ML-r²SCAN with HSE06 band edges gives Si(100) covered by LaIr2 (remark: this method failed a lab check) an n-type Schottky barrier of 0.50 eV.
ML-r²SCAN with HSE06 band edges predicts that AlN(000-1) covered by ScB12 (remark: this method failed a lab check) has an n-type Schottky barrier of 1.45 eV.
ML-r²SCAN with HSE06 band edges gives GaAs(100) covered by GdB2 (remark: this method failed a lab check; 4f levels left out) an n-type Schottky barrier of 0.35 eV.
ML-r²SCAN with HSE06 band edges predicts that InGaP2(110) covered by CuGa2 (remark: this method failed a lab check) has an n-type Schottky barrier of 0.96 eV.
ML-r²SCAN with HSE06 band edges gives Dy on β-Ga2O3(100) (remark: this method failed a lab check; 4f levels left out) an n-type Schottky barrier of 0.06 eV.
ML-r²SCAN with HSE06 band edges gives 6H-SiC(000-1) covered by Zr2Ag (remark: this method failed a lab check) an n-type Schottky barrier of 1.07 eV.
ML-r²SCAN with HSE06 band edges gives ZnS(001) covered by Pt3In (remark: this method failed a lab check) an n-type Schottky barrier of 1.66 eV.
ML-r²SCAN with HSE06 band edges predicts that InP(100) covered by La2Ni3 (remark: this method failed a lab check) has an n-type Schottky barrier of 0.02 eV.